Surrogate-model predictions (not simulated directly)

Within ML-PBEsol + spin-orbit coupling, Co2La (Fd-3m) is found to have a bulk resistivity at room temperature of 55 micro-ohm cm.
Ca4Si6PtAu (P6/mmm) was studied in ML-DFT (r2SCAN), where its bulk resistivity at room temperature equals 38 micro-ohm cm.
Within ML-DFT (r2SCAN), Ca2Sb (R-3m) is found to have a bulk resistivity at room temperature of 51 micro-ohm cm.
Within ML-DFT (r2SCAN), Ca2La8Si4AgN5 (Cm) is found to have a bulk resistivity at room temperature of 157 micro-ohm cm.
Ga3Ti4Y12GeN12 (P3m1) was studied in ML-DFT (r2SCAN), where its bulk resistivity at room temperature equals 55 micro-ohm cm.
ordered Ga0.75Al0.25Pt3 (P4/mmm) was studied in ML-DFT (r2SCAN), where its bulk resistivity at room temperature equals 32 micro-ohm cm.
Within ML-DFT (r2SCAN), Ru3PrB2 (P6/mmm) is found to have a bulk resistivity at room temperature of 35 micro-ohm cm.
Within ML-DFT (r2SCAN), Pt10LaSr (Pmmm) is found to have a bulk resistivity at room temperature of 20 micro-ohm cm.
Within ML-DFT (r2SCAN), Dy4NiCa2Ge2 (I4/mmm) is found to have a bulk resistivity at room temperature of 114 micro-ohm cm.
CsAu2Ga2 (P4/nmm) was studied in ML-DFT (r2SCAN), where its bulk resistivity at room temperature equals 55 micro-ohm cm.
Within ML-DFT-PBEsol, MoRe2Ti9O3 (Cmcm) is found to have a bulk resistivity at room temperature of 53 micro-ohm cm.
Within ML-DFT (r2SCAN), HgEr (Pm-3m) is found to have a bulk resistivity at room temperature of 28 micro-ohm cm.